Estimates for ideal, clean interfaces

formula & theory & remark & result \\
\hline
Im-3m V(110) on P63/mmc V2AlC(0001) & ML-estimated r2SCAN+rVV10 & - & ideal work of separation (W_sep) 5.52 J/m² \\
hexagonal Nb2AlC(0001) on top of orthorhombic ZnGeN2(100) & ML-estimated r2SCAN+rVV10 & this method failed a lab check: work of separation & ideal work of separation (W_sep) 4.03 J/m² \\
orthorhombic ScGe(001) on top of tetragonal CoPt(100) & ML-estimated r2SCAN+rVV10 & - & ideal work of separation (W_sep) 3.84 J/m² \\
hexagonal MoC(10-11) on top of orthorhombic HfSi2(010) & ML-estimated r2SCAN+rVV10 & - & ideal work of separation (W_sep) 4.65 J/m² \\
orthorhombic Ti9Se2(100) on top of rhombohedral NaYS2(0001) & ML-estimated r2SCAN+rVV10 & this method failed a lab check: work of separation & ideal work of separation (W_sep) 0.78 J/m² \\
trigonal MgBe2N2(0001) on top of monoclinic ScAl3N4(010) [wurtzite (11-20)] & ML-estimated r2SCAN+rVV10 & - & ideal work of separation (W_sep) 1.69 J/m² \\
AlB2-type ThNi2(10-11) on top of trigonal GeO2(10-11) & ML-estimated r2SCAN+rVV10 & this method failed a lab check: work of separation & ideal work of separation (W_sep) 2.87 J/m² \\
R-3m LiPb(01-12) on Ibam Ba2ZnAs2(010) & ML-estimated r2SCAN+rVV10 & this method failed a lab check: work of separation & ideal work of separation (W_sep) 0.66 J/m² \\
Cmcm ScSi(010) on P4/mmm MnGa(001) & ML-estimated r2SCAN+rVV10 & - & ideal work of separation (W_sep) 2.61 J/m² \\
F-43m CuI(110) on P4/nmm NdOCl(001) & ML-estimated r2SCAN+rVV10 & - & ideal work of separation (W_sep) 0.21 J/m² \\
β-Mn-type Mo3Al2C(100) on top of bcc Li(110) & ML-estimated r2SCAN+rVV10 & - & ideal work of separation (W_sep) 2.42 J/m² \\
hexagonal NbAu2(11-20) on top of trigonal ZrTe2(0001) & ML-estimated r2SCAN+rVV10 & - & ideal work of separation (W_sep) 1.14 J/m² \\
tetragonal Ti4O5(100) on top of tetragonal CaO2(001) & ML-estimated r2SCAN+rVV10 & this method failed a lab check: work of separation & ideal work of separation (W_sep) 5.08 J/m² \\
rhombohedral PdCoO2(01-15) on top of CrB-type TaB(111) & ML-estimated r2SCAN+rVV10 & - & ideal work of separation (W_sep) 4.06 J/m² \\
P-3m1 Ag2F(01-11) on P42/ncm AuBr(001) & ML-estimated r2SCAN+rVV10 & this method failed a lab check: work of separation & ideal work of separation (W_sep) 0.38 J/m² \\
fcc Au(100) on top of orthorhombic PdSi(011) & ML-estimated r2SCAN+rVV10 & - & ideal work of separation (W_sep) 2.49 J/m² \\
Cr(110) on top of X1 oxyorthosilicate-structured La2SiO5(−101) & ML-estimated r2SCAN+rVV10 & this method failed a lab check: a work of adhesion's change between two substrates & separation work 1.46 J/m² \\
cubic Ge(100) on top of cubic SrS(100) & ML-estimated r2SCAN+rVV10 & - & ideal work of separation (W_sep) 0.62 J/m² \\
fcc Rh(110) on top of tetragonal NbPd3(112) & ML-estimated r2SCAN+rVV10 & - & ideal work of separation (W_sep) 4.35 J/m² \\
Pt(001) on top of ZrO2(100) (polar orthorhombic hafnia type) & ML-estimated r2SCAN+rVV10 & this method failed a lab check: a work of adhesion's change between two substrates & separation work 1.47 J/m² \\
orthorhombic BaPd(010) on top of orthorhombic Rb2ZnCl4(010) & ML-estimated r2SCAN+rVV10 & this method failed a lab check: work of separation & ideal work of separation (W_sep) 0.23 J/m² \\
C15 YNi2(100) on top of cubic Ir(110) & ML-estimated r2SCAN+rVV10 & - & ideal work of separation (W_sep) 4.64 J/m² \\
fcc Ag(111) on top of cubic YMg(100) & ML-estimated r2SCAN+rVV10 & - & ideal work of separation (W_sep) 2.2 J/m² \\
hexagonal TiB2(10-11) on top of tetragonal Ti2N(210) & ML-estimated r2SCAN+rVV10 & - & ideal work of separation (W_sep) 4.1 J/m² \\